ML-HSE gives Cs2HfAg2As2RuO12 (space group #2) a linear birefringence of 0.295. ML-HSE predicts that RbSc9As4Se20 (space group Cmmm) has a linear birefringence of 0.347. ML-HSE predicts that ZnIn2S2Se2 (space group C2221) has a linear birefringence of 0.042. ML-HSE predicts that LiBiTe2O8 (space group #15) has a linear birefringence of 0.097. ML-r2SCAN and HSE06 gives CuSr2(PO4)2 (space group #2) a linear birefringence of 0.078. ML-r2SCAN and r2SCAN+rVV10 predicts that MgGaInTe2Se2 (space group #1) has a linear birefringence of 0.100. ML-r2SCAN and r2SCAN+rVV10 gives Na3Bi3As4P6 (space group #26) a linear birefringence of 0.617. ML-HSE gives bismuth cobaltite (BiCoO3) (space group #160) a linear birefringence of 0.169. ML-HSE predicts that Na2CrO4 (space group P-4m2) has a linear birefringence of 0.010. ML-r²SCAN predicts that Be2Pd3O8 (space group #12) has a linear birefringence of 0.627. ML-HSE predicts that SrZnTe2 (space group #62) has a linear birefringence of 0.127. ML-r2SCAN+U and HSE06 predicts that MnTaMoO6 (space group #102) has a linear birefringence of 0.108. ML-r2SCAN+U and HSE06 predicts that NiTaWO6 (space group #102) has a linear birefringence of 0.081. ML-HSE06, on the structure from r2SCAN+U, of the electrons alone, at long wavelengths gives Ca3Ti2O6 (space group C2/m) a linear birefringence of 0.276. ML-r2SCAN, of the electrons alone, at long wavelengths gives HfZn4PN3 (space group #13) a linear birefringence of 0.192. ML-HSE predicts that Ge2Te3S (space group Cm) has a linear birefringence of 0.693. ML-HSE gives K3SbS4 (space group C2/m) a linear birefringence of 0.042. ML-r²SCAN predicts that Al2In4Se9 (space group #147) has a linear birefringence of 0.074. ML-r2SCAN and r2SCAN+rVV10 gives ThP2 (space group #7) a linear birefringence of 0.176. ML-HSEsol, of the electrons alone, at long wavelengths predicts that Zn4Sb2Te (space group #227) has a linear birefringence of 0.004. ML-HSE predicts that NaHSeO3 (space group #2) has a linear birefringence of 0.121. ML-HSE gives SrGaAlSe4 (space group #4) a linear birefringence of 0.156. ML-r²SCAN gives Li2CuAsS4 (space group I-4) a linear birefringence of 0.074. ML-HSE predicts that thallium(I) orthovanadate (Tl3VO4) (space group #217) has a linear birefringence of 0.006. ML-r²SCAN predicts that IrSbSe (space group #198) has a linear birefringence of 0.000. ML-r²SCAN gives CaZn2O3 (space group #71) a linear birefringence of 0.032. ML-r2SCAN+U and PBEsol+U predicts that IrCr3O10 (space group #2) has a linear birefringence of 0.842. ML-HSE predicts that Na2CdO2 (space group #150) has a linear birefringence of 0.047. ML-r2SCANh, of the electrons alone, at long wavelengths predicts that Er8SiC7O28 (space group #166) has a linear birefringence of 0.085. ML-HSE predicts that K3InO3 (space group P213) has a linear birefringence of 0.009. ML-HSE gives CH4RbN3 (space group #62) a linear birefringence of 0.120. ML-HSE predicts that CeC3N3H4Br (space group #2) has a linear birefringence of 0.174.